Q: What does ML-r2SCAN+rVV10 with HSE06 band edges give for the Bi2O2S(021)/monoclinic Ga2O3(100) heterointerface?
A: The valence band lineup (Bi2O2S measured from Ga2O3) is 2.1 eV.

Q: What does ML-HSE06+SOC give for the AlGaP (Al content 12.5%)/In0.0625Al0.0625Ga0.875As interface (substrate: Al0.375Ga0.625P(001)) (remark: this method failed a lab check)?
A: The valence band lineup (Al0.125Ga0.875P measured from In0.0625Al0.0625Ga0.875As) is -0.8 eV.